Machine-learning estimates, not calculations

YB2(10-11)/BaTiF6(11-20) by surrogate r²SCAN+rVV10 (remark: this method failed a lab check: work of separation) → work of separation 0.97 J/m²
Sr(10-10)/Cr(110) by surrogate r²SCAN+rVV10 → work of separation 1.91 J/m²